ML-r2SCAN meta-GGA gives SmOBr in P4/nmm a hole density of states mass of 4.2 m_e.

ML-r2SCAN meta-GGA predicts that AgCaVO4 in I-4 has a largest shear thickness coupling k2 of 7.4 %.

ML-r2SCAN+rVV10 gives Li2In2Te3S in C2 a distance to the next conduction band of 0.68 eV.

ML-r2SCAN meta-GGA predicts that B₂Ca₂H₁₀N₂O₁₈P₄ in P-1, triclinic has an electron Frohlich coupling of 2.85.